# ML estimates for materials that may not exist (not first-principles results)

1. CrPaThO6 [P-31c]: ML-r²SCAN+U shifted to the HSE06 gap ordinary refractive index at 589 nm 2.14
2. rhombohedral Th₂N₂ClF [R-3m, no. 166]: ML-DFT (r2SCAN) strongest infrared line wavenumber 355 1/cm